Estimates, from a fitted model

For each compound: ML-estimated Debye temperature [kelvin]; ML-estimated formation energy [eV/atom]; ML-estimated thermal conductivity [W/(m K)]; ML-estimated bulk modulus [GPa]; ML-estimated Young's modulus [GPa]
LuTiNb: 220 -0.04 14.7 86 87
CeMo2CoSi2: 380 -0.57 5.9 153 209
Ge3As7: 250 -0.06 4.03 34.9 57
Sc3Fe5O12 (space group Ia-3d): 610 -2.53 7.4 175 199
Ga2P: 340 -0.30 8.3 61 100
HfFe3N: 450 -0.56 11.3 201 287
Sb3Pt (space group P-1): 240 -0.40 5.1 109 119
Sr8Ga17.8Si28.2: 360 -0.25 9.5 73 100
SmGePd2: 220 -0.91 8.4 109 84
YBi2P2Cu2O4: 260 -1.58 2.95 74 90
SrCoGe3: 310 -0.42 18.9 76 108
Ba2PtSnO6: 390 -2.18 4.24 149 175
ZrPd2: 240 -0.77 17.7 151 110
LiGe2As2: 290 -0.25 4.98 46.5 68
GdVSi: 330 -0.65 6.9 81 125
Cr1.24Au3.76 (space group I4/m): 190 -0.03 25.5 136 107
GdPtSb (space group F-43m): 250 -1.27 2.75 116 135
Hf3Se7 (space group P6_3/mmc): 190 -1.41 4.72 35.6 55
P3CuTe6 (space group P-31c): 150 0.02 1.45 26.1 29.5
Li4BAs2: 310 -0.54 3.64 28.4 44.0
K2TbS3: 260 -1.83 2.17 36.1 48.7
ZrAu2: 220 -0.62 10.0 157 128
Rh4Si (space group P4/nmm): 360 -0.38 17.7 243 259
AlNi2Sn (space group Fm-3m): 310 -0.42 36.0 141 127
LuCuSb2: 200 -0.62 23.3 77 73
KCo2P2: 340 -0.61 19.0 60 102
Ba4P3: 200 -1.22 0.92 35.5 47.3
La2Sb2Ru3: 250 -0.69 2.78 104 116
KP2Co: 320 -0.52 13.3 45.8 71
LaNi4Sb12: 270 -0.32 10.8 86 121
TbVSi3: 500 -0.63 4.93 126 218
CaAsNiCl: 260 -1.29 5.6 54 63